Predictions of a model fitted to DFT (not simulated directly)

BaSi(AsS4)2 in C2/m
functional: ML-r2SCAN shifted to the HSE06 gap
static refractive index n(0): 2.41